Surrogate-model predictions

| crystal | theory | remark | work of separation [J/m²] |
|---|---|---|---|
| monoclinic Nb2Se3 (10-1)/hexagonal Ru (0001) | ML-r2SCAN+rVV10 | - | 1.85 |
| trigonal Sc2C (0001)/tetragonal Ga2AsP (001) [zincblende (100)] | ML-r2SCAN+rVV10 | this method failed a lab check: work of separation | 2.56 |
| cubic ScPd3 (111)/hexagonal WN (10-10) | ML-r2SCAN+rVV10 | - | 2.19 |
| tetragonal Sn (100)/rhombohedral GeTe (11-20) | ML-r2SCAN+rVV10 | this method failed a lab check: work of separation | 0.69 |
| trigonal Ti3O (10-11)/C40 NbGe2 (10-10) | ML-r2SCAN+rVV10 | - | 3.96 |
| cubic SrTl (111)/hexagonal NbN (10-10) | ML-r2SCAN+rVV10 | - | 1.52 |
| Pm-3m SmRh(110) on Pm-3m VIr3(100) | ML-r2SCAN+rVV10 | - | 4.32 |
| Pm-3m Ba3SnO(100) on Pbcn FeAl3Si2(001) | ML-r2SCAN+rVV10 | - | 1.85 |
| cubic Co2MnSi (111)/cubic Cu3Au (111) | ML-r2SCAN+rVV10 | - | 3.11 |
| orthorhombic Si2N2O (110)/columbite MgNb2O6 (110) | ML-r2SCAN+rVV10 | - | 1.73 |
| rhombohedral As (0001)/MAX-phase Zr2InN (0001) | ML-r2SCAN+rVV10 | - | 2.83 |
| Fm-3m ZrO2(110) on R-3 MgPdF6(01-12) | ML-r2SCAN+rVV10 | - | 1.02 |
| LiGaO2 (010) covered by CuZn (110) | ML-r2SCAN+rVV10 | this method failed a lab check: a work of adhesion's change between two substrates | 1.23 |
| delafossite PtCoO2 (11-20)/monoclinic NbAs2 (001) | ML-r2SCAN+rVV10 | - | 3.28 |
| fluorite CaF2 (111)/rhombohedral Bi2Te2S (0001) | ML-r2SCAN+rVV10 | - | 0.22 |
| rhombohedral LiPb (10-11)/tetragonal Bi2O2Se (101) | ML-r2SCAN+rVV10 | this method failed a lab check: work of separation | 1.27 |